Wherever a method is named below, the value is a machine-learned estimate of what it would give, not a calculation or measurement. Some random noise has been added.

Q: What is the surrogate HSE06 binding energy of the added interstitial for the complex formed when Zn at an interstitial site joins a complex of one vacancy and one Sn on adjoining lattice sites in Ge (remark: all defects neutral)? A: about 3.83 eV.
Method: surrogate r2SCAN; property: interfacial segregation energy (energy at the preferred interface site, taking the semiconductor interior as zero); structure: substitutional C at an interface site in the Ti2In5/Si(001) stack (remark: an idealized interface); value: -0.94 eV.
If you need the interfacial segregation energy for an extra Au atom between lattice sites at the interface that Si(001) forms with NbGe2 (remark: an idealized interface), surrogate r2SCAN gives -2.52 eV.
Method: surrogate HSE06; property: complex binding energy (sum of the two neutral formation energies minus that of the neutral pair); structure: an interstitial vanadium atom directly beside the vanadium interstitial in germanium; value: 1.69 eV.
The surrogate HSE06 data give the trap binding energy (last interstitial only, all species neutral, positive if trapped) for the F interstitial bound to a vacancy whose nearest neighbours include one Al in Ge as 2.1 eV.
For the interface segregation energy for the Sn-on-Ge substitution at the junction of Y3Si5 and Ge(001) (remark: an idealized interface), the surrogate r2SCAN value is -0.5 eV.
Surrogate HSE06 predicts the neutral complex binding energy for the H interstitial paired with substitutional As on the Ge site at nearest-neighbour distance in germanium to be 0.2 eV.
Applied to CuAu(101) bonded to Li3PO4(110) (lithiophosphate structure) with O at a dose of 1.0e15 cm^-2 in between (remark: this method failed a lab check: a work of adhesion's change between two substrates), surrogate r2SCAN+rVV10 gives the interfacial work of separation (both surfaces relaxed, impurity retained by the one that binds it more strongly) as 0.66 J/m².
In this work, the pairing energy (isolated neutral defects minus neutral pair, positive if bound) for a single Ti interstitial with Se occupying one Te site as its nearest neighbour in ZnTe (F-43m) at the surrogate HSE06 level is 0.6 eV.
At the surrogate HSE06 level, the interstitial-to-cluster binding energy for the complex formed when interstitial Mn joins a single B2V defect in Si (remark: all defects neutral) is 3.6 eV.
We consider the defect in silicon made by adding the O interstitial to the vacancy-dopant cluster AsV (remark: all defects neutral), for which the surrogate HSE06 binding energy of the added interstitial is 2.35 eV.
For a pair of adjacent defects in zinc-blende GaSb comprising the Li_i defect and the F-on-Sb substitution, the surrogate HSE06 neutral complex binding energy is about 1.2 eV.
The table lists the surrogate HSE06 interstitial detachment energy (cost of moving the added interstitial far from the cluster, all species neutral) for interstitial H held at a single SV defect in germanium as 1.8 eV.
With exchange and correlation described by surrogate HSE06, the defect-pair binding energy (all species neutral, positive for attraction) for the nearest-neighbour pair of substitutional Pd on the Ti site and vanadium at an interstitial site in rutile TiO2 is 3.8 eV.
The table lists the surrogate HSE06 pair binding energy (energy of the isolated neutral defects minus that of the neutral pair) for the F_Si substitutional defect next to Ni occupying one Si site in silicon as 1.80 eV.
Using surrogate HSE06, we find that the complex binding energy (sum of the two neutral formation energies minus that of the neutral pair) for a complex of substitutional W on the Ge site and the As_Ge substitutional defect at nearest-neighbour separation in SiGe (F-43m) is about 1.3 eV.
The table lists the surrogate r2SCAN work of adhesion (energy per area to part the interface into relaxed surfaces, leaving the impurity where the energy is lower) for Au(111) deposited over a sheet density of 9.4e14 O atoms per cm² on rock salt-type NbN(001) (remark: not checked against measurements) as about 0.2 J/m².
